Neural-network predictions for known or invented materials (not simulated directly):

compound	space group	system	theory	remark	result
Sr–BAs(001) interface	-	-	ML-r2SCAN meta-GGA	-	interface energy -2.0 J/m²
amorphous Ti58Al25Ta17 oxide	-	-	ML-r2SCAN with HSE06's shift	a learned potential made the glass; this method failed a lab check	predicted Tauc gap 4.2 eV
Cr5B3(112) (I4/mcm) deposited on MgRh2O4(100) (Fd-3m)	-	-	ML-r2SCAN+rVV10 with HSE06 band edges	this method failed a lab check	electron barrier 1.7 eV
Na2MnO2	P2_1/c	-	ML-G0W0 with spin-orbit coupling	-	predicted band gap 2.9 eV
Ba16Ce7LuSb8O48(100)	P-4m2	-	ML-r2SCAN+U	-	ionization energy 3.0 eV
NbVBi2PbO9	Pm	-	ML-HSE06 hybrid DFT	-	predicted band gap 3.1 eV
In0.4375Ga0.5625As/Al0.6875Ga0.3125As0.75Sb0.25 on GaAs(110)	-	-	ML-HSE06 + spin-orbit coupling	this method failed a lab check	electron barrier from the first layer into the second 0.4 eV
SrBeH4	Cmc2_1	-	ML-r2SCAN meta-GGA	without LO-TO splitting	highest zone-center phonon 1838 cm⁻¹
MoBO3	R-3c	-	ML-r2SCAN, quasi-harmonic to first order	-	mean linear thermal expansion at 300 K by r2SCAN 3 10⁻⁶/K
YLuGeO5(110)	Pbam	from the bulk band edges	ML-HSE06 hybrid DFT	-	ionization energy 7.4 eV
CeTiO3Br	C2/m	-	ML-r2SCAN+U	-	hole mass 48 m_e
In8AlAs9	Cmc21	-	ML-r2SCAN+rVV10	-	electron effective mass 0.05 electron masses
BeSe	F-43m	interstitial H	ML-HSE06 hybrid DFT	further charges may be stable	transition level above valence band (+1/0) 1.6 eV
MnBi4BrCl9O2	P-6m2	-	ML-HSE06 hybrid DFT	-	electronic permittivity 4.5
single-layer ZrNCl in contact with VN(100)	-	-	ML-r2SCAN+rVV10 with HSE06 band edges	this method failed a lab check	electron barrier 0.1 eV
ZnH2P2O7	C2/c	-	ML-r2SCAN meta-GGA	-	bulk modulus 62 GPa
SrMo7O12	Pmma	point defect V_O[0], O-rich	ML-r2SCAN+U	-	formation energy 4.6 eV
Zn4PdNi3	Pmm2	-	ML-r2SCAN meta-GGA	-	shear modulus 55 GPa
Hf3Re on amorphous Al2O3	-	-	ML-r2SCAN meta-GGA	a learned potential made the glass; this method failed a lab check	effective work function 3.6 eV
single-layer α-In2Se3 (tetrahedral In down) in contact with MoSi2(110)	-	-	ML-r2SCAN+rVV10 with HSE06 band edges	this method failed a lab check	electron barrier 0.1 eV
Sr(111) on a ZnF2(110) substrate	-	-	ML-r2SCAN+rVV10 with HSE06 band edges	-	electron barrier 0.4 eV
TiSi2(001) (Cmcm) deposited on CaGa2As2(11-20) (R-3m)	-	-	ML-r2SCAN+rVV10 with HSE06 band edges	this method failed a lab check	electron barrier 0.7 eV
Mg6Cu(113)	Cmcm	-	ML-r2SCAN meta-GGA	-	work function 3.8 eV
Ba4Mo2ReO12(10-17)	R-3m	from the bulk band edges	ML-HSE06 hybrid DFT	-	ionization energy 4.4 eV